Estimates, from a fitted model

For each compound: ML-estimated volume per atom [Å³]; ML-estimated formation enthalpy [eV/atom]
NaEu6O13, 13.9, -2.77
Na2Ga2SiSe6, 26, -0.93
monoclinic K2LiP2B (C2/m, monoclinic), 25, -0.55
Li2Ti3La4O12, 12.2, -3.45
Ba2CdAl2O6, 14.9, -2.98
Li7H4Cl4FAlO, 13.8, -1.65
Cu0.635Ga0.62Ge0.375S1.6O0.4, 19.0, -0.83
Zn3O5, 10.3, -1.16
orthorhombic Dy2SrTe4 (Pnma, orthorhombic), 34, -1.70
Rb4Zn3Bi2As8S20, 25, -0.56
AgHf2MnF11, 15.2, -3.41
NdPSe4, 27, -1.04
CsPrPdO3, 17.6, -2.18
BaPdF4, 17.6, -2.86
V3FeH9Si3O3, 9.7, -0.77
Ba3K2O18SnTi6, 12.7, -3.15
orthorhombic K2CuSO4I2 (Pnma, orthorhombic), 23, -1.47
TiGe6H7NBr4, 19.2, -0.40
SmFe4Ba3O12, 12.6, -2.42
NdV4AgO12, 14.0, -2.45
Fe2.92Nd0.08O4, 10.4, -1.71
GdSbTe, 28, -1.26
Ga18Ag8S19, 21, -0.69
Pr12I17O6, 32, -2.28